- Bi2MgO4 (P21/c): ML-r2SCAN+rVV10 predicted bandgap 2.93 eV
- rhombohedral Cd3Fe2HgO16 (R3, rhombohedral): ML-r2SCAN+U conduction-band effective mass 8.9 m_0
- Cr(110)/ThO2(110): ML-r2SCAN+rVV10 with HSE06 band edges n-type barrier height 2.03 eV
- P63/mmc Co(0001) on P63mc CdSe(10-10): ML-r2SCAN+rVV10 with HSE06 band edges (remark: this method failed a lab check) n-type barrier height -0.03 eV
- tetragonal Sr4TeSb (I41/amd, tetragonal): ML-r2SCAN plasma energy ħω_p 2.09 eV
- hexagonal Sr4Mg2Ag3Rh3 (P63/mmc, hexagonal): ML-r2SCAN K_0 55 GPa
- monoclinic AgAsS2 (C2/c, monoclinic): ML-r2SCAN ε(0) 11.4
- orthorhombic K2Hg3Ge2Se8 (Aea2, orthorhombic): ML-r2SCAN shear modulus of elasticity 9.8 GPa
- (11-20)-oriented rhombohedral ordered Zn0.2Cd0.8Te surface (R3m, rhombohedral): ML-r2SCAN+rVV10 specific surface energy 0.36 J/m^2
- triclinic Sm(CO3)3·6H2O (P-1, triclinic): ML-r2SCAN+rVV10 conduction-band effective mass 14.5 m_0
- amorphous Al49H35B16 at 2.088 g/cm³: ML-r2SCAN+rVV10 (remark: a learned potential made the glass) formation energy 0.03 eV atom⁻¹
- Sc3Si5 contact on ZnO(0001): ML-r2SCAN with HSE06 band edges (remark: this method failed a lab check) n-type barrier height -0.60 eV
- CuPd(110)/LaGaO3(120): ML-r2SCAN+rVV10 with HSE06 band edges n-type barrier height 2.79 eV
- monoclinic Ag2ZrS3 (C2/m, monoclinic), 300 K: ML-r2SCAN κ_L (isotopically pure) 0.66 W/mK
- monoclinic Th8Be8Al7GaN24 (Pc, monoclinic): ML-r2SCAN effective mass of holes 1.59 m_0
- film of ScS(100) on TiO2(110) (P42/mnm): ML-r2SCAN+rVV10 (remark: this method failed a lab check) interfacial work of separation 1.46 J/m^2